Pu3Cu7Br24Cl3 (C2/m)
functional: ML-r2SCAN+U+rVV10
distance to the next valence band of its spin: 0.035 eV

C14H28CoPa2Se16P4 (P-1)
functional: ML-r2SCAN+rVV10
distance to the next valence band of its spin: 0.104 eV

C28H20CoN8O12 (C2)
functional: ML-r2SCAN+rVV10
distance to the next valence band of its spin: 0.047 eV

AlVIrPdPbO9 (C2/c)
functional: ML-r2SCAN+U
distance to the next valence band of its spin: 0.012 eV

V3Se(PSe4)3 (P21/m)
functional: ML-r2SCAN+U
distance to the next valence band of its spin: 0.006 eV

Zr2LaMoO6 (C2/m)
functional: ML-r2SCAN+U
distance to the next valence band of its spin: 0.399 eV

Gd2Zn2SbPO2 (P4mm)
functional: ML-DFT (r2SCAN)
distance to the next valence band of its spin: 0.000 eV

C10H12Ni2N2O10 (P21/c)
functional: ML-r2SCAN+rVV10
distance to the next valence band of its spin: 0.004 eV

C6H12CuN4OSe2 (P-1)
functional: ML-r2SCAN+rVV10
distance to the next valence band of its spin: 0.106 eV

CaCoTi2O6 (P4_2/nmc)
functional: ML-r2SCAN+U
distance to the next valence band of its spin: 0.000 eV

Tl2CoF4 (I4/mmm)
functional: ML-DFT (r2SCAN)
distance to the next valence band of its spin: 0.018 eV

Na2TeMoO6 (R-3m)
functional: ML-r2SCAN+U
distance to the next valence band of its spin: 0.574 eV

FeHfNbO6 (P42nm)
functional: ML-r2SCAN+U
distance to the next valence band of its spin: 0.112 eV

TlBa2SmCu2O7 (P4/mmm)
functional: ML-DFT (r2SCAN)
distance to the next valence band of its spin: 0.000 eV

Ca4Cu5O8 (P4_12_12)
functional: ML-r2SCAN+U
distance to the next valence band of its spin: 0.001 eV

Ba3CoHf2O9 (P-1)
functional: ML-r2SCAN+U
distance to the next valence band of its spin: 0.008 eV